Within ML-DFT-r2SCAN, a Sn2O5(10-3) slab (P21/c) (from the bulk band edges) is found to have an ionization potential of 7.84 eV.
Within ML-DFT-r2SCAN, a pair of Y_Ge and Ge_Y antisite defects in Y5Ge2O12 (C2/m) (charge: 0) is found to have an energy to exchange two nearby atoms of 1.89 eV.
amorphous Mg37Sn41Te22 was studied in ML-r2SCAN with HSE06's shift (remark: a learned potential made the glass; this method failed a lab check), where its predicted Tauc gap equals 0.95 eV.
YAg6Ni (P4/mmm) was studied in ML-DFT-r2SCAN, where its predicted band gap equals 0.00 eV.
Within ML-DFT-HSE06, CaScP2O7 (P-1) is found to have an electronic permittivity of 2.89.
Within ML-DFT-r2SCAN, CaScHfN3 (P21212) is found to have a predicted band gap of 0.90 eV.
Within ML-DFT-HSE06, a SnMoO5(001) slab (C2/c) (from the bulk band edges) is found to have an ionization potential of 9.41 eV.
Within ML-r2SCAN with HSE06 band edges, Si substituting for B (SiB) in tetragonal KBH4 (remark: further charges may be stable) is found to have a transition level above valence band (+1/0) of 5.20 eV.
Within ML-r2SCAN+rVV10 with HSE06 band edges, 6H SiC(0001)B on P63/m Si3N4(10-10) is found to have a valence offset (film less substrate) of 0.73 eV.
Within ML-DFT-r2SCAN, MoNi3 on a silicon(100) substrate, with segregated Ca is found to have an interface energy of -0.34 J/m².
Within ML-DFT-r2SCAN, LuZr on amorphous HfO2 (remark: a learned potential made the glass) is found to have a unrelaxed work of separation of 3.90 J/m².
Within ML-r2SCAN with HSE06's shift, amorphous La–P–O (27.3 at.% La, 9.1 at.% P and 63.6 at.% O) (remark: a learned potential made the glass; this method failed a lab check) is found to have a predicted Tauc gap of 5.51 eV.